Estimated by a model fitted to DFT

1. HfO₂ [Pca2₁], (Beᵢ–P_O) defect complex: ML-estimated HSE (remark: shallow levels aren't counted) transition level above valence band (+5/+3) 2 eV